# ML estimates for possibly hypothetical materials (not first-principles results)

compound & symmetry & case & functional & result \\
\hline
GaAl$_{4}$N$_{5}$ & No. 156 & temperature: 300 & ML-r²SCAN & average lattice thermal conductivity κ$_{L}$ at 300 K without isotope scattering (Boltzmann transport equation, r2SCAN) 160 W/(m·K) \\
NaPrMo$_{2}$O$_{8}$ & No. 82 & at 300 kelvin & ML-r²SCAN & phonon thermal conductivity of the isotopically pure crystal 2.39 W/(m·K) \\
Mg$_{2}$LuSbN$_{4}$ & No. 31 & - & ML-r²SCAN & average lattice thermal conductivity κ$_{L}$ at 300 K without isotope scattering (Boltzmann transport equation, r2SCAN) 35 W/(m·K) \\
LiAl$_{3}$Sb$_{2}$Te$_{2}$ & No. 115 & temperature: 300 & ML-r2SCAN+rVV10 & average lattice thermal conductivity κ$_{L}$ at 300 K without isotope scattering (Boltzmann transport equation, r2SCAN) 15.5 W/(m·K) \\